Estimates for ideal, clean interfaces

## Zr (0001)/Ta-terminated tungsten carbide-structured TaN (10−12)
ML-estimated r2SCAN+rVV10 results
remark: this method has passed no lab check, and failed one on pairs that react
interfacial work of separation: 3.9 J/m²

## K3Sb (10-10)/BaZrO3 (110)
ML-estimated r2SCAN+rVV10 results
interfacial work of separation: 0.3 J/m²

## Pca21 PtGeSe(010) on Fm-3m CsF(100)
ML-estimated r2SCAN+rVV10 results
interfacial work of separation: 0.3 J/m²

## Cs2S3 (010)/PrSF (001)
ML-estimated r2SCAN+rVV10 results
interfacial work of separation: 0.3 J/m²